Estimates for ideal, clean interfaces

MgCu2 (100)/V2GaC (0001) junction; ML-estimated r²SCAN+rVV10; work of separation W_sep: 3.64 J/m2